Neural-network predictions for possibly hypothetical materials:

Calculations on BaCo4Sn6 [I-42m] with ML-r2SCAN meta-GGA yield a plasma frequency of 2.16 eV.

With ML-r²SCAN+rVV10, we obtain for Sr6InSc2Te3 [Cmmm] a plasma frequency of 1.43 eV.

Calculations on SrYPt₂Cu [I-4m2] with ML-r2SCAN meta-GGA yield a plasma frequency of 3.75 eV.

With ML-r2SCAN meta-GGA, we obtain for Mg₃Ag₃Co₈ [Immm] a plasma frequency of 4.92 eV.